Estimated by a model fitted to DFT

Task: estimate the surrogate r²SCAN+rVV10 result for R32 Ni3S2(10-11) on P4mm BaTiO3(100) (remark: this method failed a lab check: work of separation).
Answer: work of interfacial separation 1.25 J/m^2

Task: estimate the surrogate r²SCAN+rVV10 result for SrRuO3 (010) (Pnma)/NiAl (110) (Pm-3m).
Answer: work of interfacial separation 2.7 J/m^2

Q: What does surrogate r²SCAN+rVV10 give for Fm-3m CaF2(111) on R-3m Sr2NI(0001)?
A: The work of interfacial separation is 0.19 J/m^2.

Task: estimate the surrogate r²SCAN+rVV10 result for Pm-3m YB6(111) on Fm-3m PbS(100) (remark: this method failed a lab check: work of separation).
Answer: work of interfacial separation 0.75 J/m^2